Values estimated by a neural network for real and hypothetical materials (not calculations)

- Mg2Co9Pd3PtO22 in C2: ML-r2SCAN Tr(κL)/3 of the isotopically pure material at 300 K (BTE, r2SCAN functional) 30.2 W m⁻¹ K⁻¹
- a-P–Hf–Zr–O (17.4 at.% P, 11.9 at.% Hf, 1.2 at.% Zr and 69.6 at.% O): ML-r2SCAN with HSE06's shift (remark: a learned potential made the glass; this method failed a lab check) estimated Tauc gap 6.21 eV